1. Ni₃Al(100) slab (Pmmn, orthorhombic): ML-RPBE DFT (RPBE) adsorption energy for H* -0.60 eV
2. TiV₂MoC₄(001) slab (P2₁/m, monoclinic): ML-BEEF-vdW, on RPBE's structures E_ads of COOH (BEEF-vdW) -0.38 eV
3. Nb₅Rh₆Ga(121) slab (Immm, orthorhombic): ML-DFT (r2SCAN) meta-GGA (r2SCAN) adsorption energy for *F -2.08 eV
4. Nb₃Ge(100) slab (Pm-3n, cubic): an ML model of the study of adsorption in HSE06 (starting from r2SCAN's structures) ΔE_ads(CO) at the HSE06 level -2.76 eV
5. CuNbTe₂(10-1) slab (P2₁/m, monoclinic): an ML model of the study of adsorption in HSE06 (starting from r2SCAN+rVV10's structures) sulfur adsorption energy calculated with the HSE06 hybrid functional -0.15 eV
6. Pt₄Ti₃Ga(100) slab (I4/mmm, tetragonal): ML-RPBE DFT (RPBE) adsorption energy for C* 1.92 eV
7. Zr6MnSe2 (P-62m), (11-21) surface: ML-BEEF-vdW, on RPBE's structures energy of adsorption Ead of oxygen at the BEEF-vdW level -3.32 eV
8. Ti₃InN(111) slab (Pm-3m, cubic): an ML model of the study of adsorption in HSE06+D4 (starting from r2SCAN's structures) OH adsorption energy (HSE06+D4) -2.47 eV
9. TbNiSi (I41md), (112) surface: ML-RPBE DFT (RPBE) adsorption energy for O* -1.57 eV
10. Ti₂Fe₃Si(0001) slab (P6₃/mmc, hexagonal): an ML model of the study of adsorption in HSE06 (starting from r2SCAN's structures) hydrogen adsorption energy calculated with the HSE06 hybrid functional -0.89 eV
11. Zr₇Sb₆Se₈S₁₀(100) slab (P2/c, monoclinic): ML-RPBE DFT (RPBE) adsorption energy for N* 1.08 eV
12. RaSn₃O₄(20-23) slab (P-62c, hexagonal): an ML model of the study of adsorption in HSE06+D4 (starting from r2SCAN+rVV10's structures) ΔE_H* (HSE06+D4) -0.08 eV
13. Y₅AlSi₄(110) slab (I4/m, tetragonal): ML-DFT (r2SCAN) DFT-r2SCAN NH₃ adsorption energy -1.03 eV
14. Fe₂Pt(100) slab (Immm, orthorhombic): ML-RPBE RPBE adsorption energy of OH -0.49 eV
15. Pd₄HfAl(121) slab (Pmn2₁, orthorhombic): ML-RPBE DFT (RPBE) adsorption energy for C* 2.95 eV
16. Y₂Sn(001) slab (I4/mmm, tetragonal): ML-RPBE DFT (RPBE) adsorption energy for H* 0.00 eV
17. Mo₂CoP₃(10-16) slab (P6₃/mmc, hexagonal): ML-RPBE DFT (RPBE) adsorption energy for Cl* -1.20 eV
18. RuZn₃(10-12) slab (P6₃/mmc, hexagonal): ML-RPBE DFT (RPBE) adsorption energy for S* -1.09 eV
19. YV₆Sn₂Ge₄(10-10) slab (P6/mmm, hexagonal): an ML model of the study of adsorption in HSE06+D4 (starting from r2SCAN's structures) NH₃ adsorption energy (HSE06+D4) -1.37 eV
20. Cr₆Fe₃Si₃Ni₃B₂(011) slab (C222, orthorhombic): ML-DFT (r2SCAN) DFT-r2SCAN NH₃ adsorption energy -1.24 eV
21. SbMo₃(110) slab (Fm-3m, cubic): ML-DFT (r2SCAN) DFT-r2SCAN H₂O adsorption energy -0.63 eV
22. ZrBe₄P₄(0001) slab (P-3m1, trigonal): an ML model of the study of adsorption in HSE06+D4 (starting from r2SCAN's structures) ΔE_H* (HSE06+D4) 0.28 eV
23. DyAuAl(111) slab (Pnma, orthorhombic): ML-RPBE RPBE adsorption energy of OH -1.83 eV
24. LiSn5 (Fd-3m), (311) surface: an ML model of the study of adsorption in HSE06 (starting from r2SCAN's structures) hydrogen adsorption energy calculated with the HSE06 hybrid functional 0.00 eV